Formula, Space group, Theory, d ln M/d ln V
TiMnPd2, I4/mmm, ML-r²SCAN, 0.6
Ta9Mo15Se20S28, R3m, ML-r2SCAN+rVV10, 0.6